Predictions of a model fitted to DFT for possibly hypothetical materials

monoclinic CuPt2S4 in P2/m, Br_{S} defect by ML-DD-RSH-CAM (remark: further charges may be stable) -> transition level above valence band (+1/0) 0.81 eV
C12H12Br2CdN4O6 in Fdd2, Cl on O's site by ML-r2SCAN with HSE06 band edges (remark: further charges may be stable) -> transition level above valence band (+1/0) 1.41 eV
BaZn7Cd14Te21S9 in Imma, Te vacancy by ML-r2SCAN with HSE06 band edges (remark: further charges may be stable) -> transition level above valence band (+1/0) 0.45 eV
monoclinic Rb2In2As2O in C2/m, Y_{O} defect by ML-DD-RSH-CAM (remark: further charges may be stable) -> transition level above valence band (+1/0) 1.43 eV
rhombohedral NaErS2 in R-3m, Cl_{S} defect by ML-r2SCAN with HSE06 band edges (remark: further charges may be stable; 4f levels left out) -> transition level above valence band (+1/0) 3.18 eV
monoclinic ordered Ga0.25Al0.75N in Cm, C_{N} defect by ML-HSE06 hybrid DFT (remark: further charges may be stable) -> transition level above valence band (+1/0) 0.61 eV
rhombohedral CaSnF6 in R-3, V_{F} defect by ML-HSE06 hybrid DFT (remark: further charges may be stable) -> transition level above valence band (+1/0) 5.62 eV
Mg3Al2Si3O12 in Ia-3d, C on O's site by ML-DD-RSH-CAM (remark: further charges may be stable) -> transition level above valence band (+1/0) 4.96 eV
monoclinic AgMgGaTe3 in Cm, Ga_{Mg} defect by ML-HSE06 hybrid DFT (remark: further charges may be stable) -> transition level above valence band (+1/0) 1.07 eV
orthorhombic CdB2 in Pna21, V_{B} defect by ML-r2SCAN with HSE06 band edges (remark: further charges may be stable) -> transition level above valence band (+1/0) 0.76 eV
orthorhombic CsKLi4Sb2 in Pmm2, Sb_{Cs} defect by ML-DD-RSH-CAM (remark: further charges may be stable) -> transition level above valence band (+1/0) 0.50 eV
tetragonal CsNbO2F2 in I4/mcm, V_{Nb} defect by ML-r2SCAN with HSE06 band edges (remark: further charges may be stable) -> transition level above valence band (+1/0) 1.12 eV
rhombohedral Ba11RaTeS3O24 in R3, V_{Ba} defect by ML-HSE06 hybrid DFT (remark: further charges may be stable) -> transition level above valence band (+1/0) 0.44 eV
orthorhombic ordered Ba0.75Sr0.25O in Cmmm, Pr_{Sr} defect by ML-r2SCAN with HSE06 band edges (remark: further charges may be stable; 4f levels left out) -> transition level above valence band (+1/0) 3.38 eV
monoclinic In2P3N7 in C2/c, P_{i} defect by ML-HSE06 hybrid DFT (remark: further charges may be stable) -> transition level above valence band (+1/0) 2.40 eV
monoclinic gallium tantalate (GaTaO4) in P2/c, H_{i} defect by ML-r2SCAN with HSE06 band edges (remark: further charges may be stable) -> transition level above valence band (+1/0) 4.65 eV
monoclinic Sc2GeTe4 in C2/m, Dy_{Sc} defect by ML-HSE06 hybrid DFT (remark: further charges may be stable; 4f levels left out) -> transition level above valence band (+1/0) 0.01 eV
orthorhombic Sr2CaAs2 in Ibam, Te_{As} defect by ML-HSE06 hybrid DFT (remark: further charges may be stable) -> transition level above valence band (+1/0) 1.64 eV
triclinic C12H17N3O3 in P-1, V_{C} defect by ML-HSE06 hybrid DFT (remark: further charges may be stable) -> transition level above valence band (+1/0) 0.17 eV
tetragonal Mg6AsPN2 in I-42m, N_{P} defect by ML-HSE06 hybrid DFT (remark: further charges may be stable) -> transition level above valence band (+1/0) 0.01 eV
tetragonal Hf2Pt2GaBi in I-42d, V_{Hf} defect by ML-r2SCAN with HSE06 band edges (remark: further charges may be stable) -> transition level above valence band (+1/0) 0.13 eV
triclinic ordered GeTe0.875S0.125 in P-1, Y_{Ge} defect by ML-r2SCAN+rVV10 with HSE06 band edges (remark: further charges may be stable) -> transition level above valence band (+1/0) 0.68 eV
rhombohedral Al6Ge5 in R-3c, P_{Ge} defect by ML-HSE06 hybrid DFT (remark: further charges may be stable) -> transition level above valence band (+1/0) 0.81 eV
SrF2 in Fm-3m, F vacancy by ML-r2SCAN with HSE06 band edges (remark: further charges may be stable) -> transition level above valence band (+1/0) 7.42 eV